Rough figures, taken from calculations and perturbed at random

Task: estimate the approximate HSE06 result for S on N's site next to Ti on Al's site in wurtzite AlN in P63mc.
Answer: pair binding energy for p-type limit, E$_{F}$ = E$_{v}$ (positive if bound) -0.56 eV

Task: estimate the approximate HSE06 result for the Ta–O complex (Ta$_\text{Hf}$–O$_\text{i}$) in ordered Hf$_{0.5}$Zr$_{0.5}$O$_{2}$ in Pc (ordered alloy).
Answer: pair binding energy for Ta$_\text{Hf}^{•}$ + O$_\text{i}^{×}$ -> (Ta$_\text{Hf}$-O$_\text{i}$)$^{•}$ (positive if bound) 0.18 eV

Q: What does approximate HSE06 give for the As–C complex (AsGa–CAs) in GaAs?
A: The pair binding energy for neutral pair from neutral constituents (positive if bound) is 1.1 eV.

Q: What does approximate HSE06 give for C on O's site next to Cl on O's site in alpha-Al2O3 in R-3c (remark: C_O–Cl_O(-1) has rearranged away from the named sites; the host may rearrange around Cl_O(-1))?
A: The pair binding energy for n-type limit, E$_{F}$ = E$_{c}$ (positive if bound) is 1.3 eV.